Surrogate-model predictions

| compound | space group | system | theory | remark | result |
|---|---|---|---|---|---|
| 3C-SiC | - | migration of the Zr_Si–V_Si pair, +4 charge state | ML-predicted hybrid DFT (HSE06) | - | migration barrier 5.15 eV |
| monoclinic HfO2 | P21/c | Si on O's site next to interstitial H | estimated hybrid DFT (HSE06) | - | binding energy (positive if they attract) (Si_O(-2) + H_i(+1) → Si_O–H_i(-1)) 1.78 eV |
| θ-Al₂O₃ | - | V_O–Br_O complex | estimated hybrid DFT (HSE06) | - | binding energy (positive if they attract) (Fermi level at mid-gap) 0.56 eV |
| hexagonal GaN | - | Sr_Ga–Si_Ga complex | ML-predicted hybrid DFT (HSE06) | - | binding energy (positive if they attract) (Si_Ga(+1) + Sr_Ga(-1) → Si_Ga–Sr_Ga(0)) 0.69 eV |
| Si-I | - | Mnᵢ–Mo_Si complex | ML-predicted hybrid DFT (HSE06) | shallow levels aren't counted | transition level above valence band (+2/+1) 0.3 eV |